formula	symmetry	case	theory	migration barrier [eV]
In4Si	P-43m, no. 215	In diffusion via vacancies, path: the easiest	ML-r2SCAN on a learned potential's paths	0.2
KUO2(NO3)3	C2/c	K migration by the vacancy mechanism, charge: 1, path: the easiest	ML-HSE06 on a learned potential's paths	1.2
Rh3Pd10Sc2Se20	Cmcm, no. 63	Se diffusion via vacancies, path: the easiest	ML-r2SCAN+rVV10 on a learned potential's paths	1.2
Mg6PdO8	Fm-3m	Mg migration by the vacancy mechanism, charge: 2, path: the easiest	ML-HSE06 on a learned potential's paths	0.9
CoLiSe2	I-42d, no. 122	Li_i migration, ion charge: 1, path: the easiest	ML-HSE06 on a learned potential's paths	0.2
Lu2ZnS4	Pnma	Lu migration by the interstitial mechanism, charge: 2, path: the easiest	ML-r2SCAN on a learned potential's paths	1.7
MgAu2S2	I-42d	Au migration by the interstitial mechanism, charge: 2, path: the easiest	ML-r2SCAN on a learned potential's paths	0.2
MgZr4Np4MnS16	Cmmm	S migration by the vacancy mechanism, path: the easiest	ML-r2SCAN on a learned potential's paths	1.3
Al2ZnO4	Imma, no. 74	Zn_i migration, ion charge: 2, path: the easiest	ML-r2SCAN on a learned potential's paths	0.1
Sb2Se	P4/nmm	Se migration by the vacancy mechanism, path: the easiest	ML-r2SCAN+rVV10 on a learned potential's paths	0.8
UK2SbO6	C2/c, no. 15	Sb diffusion via vacancies, ion charge: 2, path: the easiest	ML-r2SCAN+U on a learned potential's paths	3.0
AgAs3S5	C2/m	S migration by the interstitial mechanism, path: the easiest	ML-r2SCAN+rVV10 on a learned potential's paths	0.4
Li3Cd2SiAs	P-4m2	Li migration by the interstitial mechanism, charge: 2, path: the easiest	ML-r2SCAN+rVV10 on a learned potential's paths	0.3
In4C	P-3m1, no. 164	C diffusion via vacancies, path: the easiest	ML-r2SCAN on a learned potential's paths	1.9
Ca2SiGe2	P4/mbm	Ca migration by the vacancy mechanism, path: the easiest	ML-r2SCAN on a learned potential's paths	1.0
Ga2Pt3	P4132, no. 213	Pt diffusion via vacancies, path: the easiest	ML-r2SCAN on a learned potential's paths	1.5
AgBa4F10	R-3m, no. 166	F diffusion via vacancies, ion charge: 2, path: the easiest	ML-HSE06 on a learned potential's paths	0.4
AuFeSb6	C2/m, no. 12	Sb diffusion via vacancies, path: the easiest	ML-r2SCAN+rVV10 on a learned potential's paths	0.8
PtNa2Cl4	P4/mmm, no. 123	Na_i migration, ion charge: 1, path: the easiest	ML-r2SCAN+rVV10 on a learned potential's paths	0.5
Ga7ScP8	F-43m, no. 216	Ga_i migration, ion charge: 2, path: the easiest	ML-HSE06 on a learned potential's paths	1.0
Ge3Bi2Sb6	R-3m, no. 166	Sb diffusion via vacancies, path: the easiest	ML-r2SCAN+rVV10 on a learned potential's paths	0.7
BiBa2N2	R-3m, no. 166	N diffusion via vacancies, path: the easiest	ML-r2SCAN on a learned potential's paths	1.2
Ti4SrO9	Pmmn, no. 59	Sr_i migration, ion charge: 2, path: the easiest	ML-r2SCAN on a learned potential's paths	3.0
ZnCu2SiSe2S2	Pc, no. 7	S_i migration, path: the easiest	ML-HSE06 on a learned potential's paths	0.5